Mg<sub>3</sub>TiZn<sub>2</sub> intermetallic (space group #227) | ML-estimated lattice constant a | 11.04 Å
Fe0.63Cr0.37Sb2 | ML-estimated bulk modulus | 60 gigapascals